Sc2HfS5 (210) (space group Pnma)
functional: ML-r2SCAN
surface energy: 0.62 J/m²

TlCr3O5 (10-3) (space group C2/m)
functional: ML-r2SCAN
surface energy: 1.14 J/m²